These calculated values have been blurred a little, so none is exact

approximate r²SCAN gives vacancy-assisted diffusion of substitutional nitrogen on phosphorus sites in zinc-blende gallium monophosphide (space group F-43m) (charge state -1) an Em (3D) of 2.57 eV.
approximate HSE predicts that Br migration by the interstitial mechanism in In2O3 (space group Ia-3) (bixbyite, charge +1) has an Em (3D) of 1.36 eV.